Machine-learning estimates for materials that may not exist:

Calculations on neutral Va_S in La6IrS5 [C2/m] (S-rich limit) with ML-DFT (r2SCAN) yield a defect formation enthalpy ΔHf of 5.04 eV.
With ML-r²SCAN+U, we obtain for Cu4MoW3O16 [C222_1] a total (electronic + ionic) dielectric constant of 12.7.